Estimates, from a fitted model

# ML-estimated formation enthalpy [eV per atom]; ML-estimated shear modulus [GPa]
Ho2Zr2O7: -3.84, 92
ZnPdSn2O6: -1.65, 63
Cr2FeLiO8: -1.78, 32.1
Cu3Re2Te5C3S3: 0.01, 15.6
BaIn: -0.51, 14.6
Sr(PF6)F: -3.35, 18.9
GeTa3: -0.24, 81
Ca2NiTeO6: -2.27, 68
Sr2Mg3Cl2O4: -2.99, 43.9
NiS6O13: -1.21, 14.4
Fe2Ge: -0.08, 50
Ta2Te: -0.26, 35.2
KF1.35I0.15: -2.78, 12.6
Ni0.82Fe0.2O2 (#164): -0.95, 47.7
PRhO4 (#136): -1.79, 59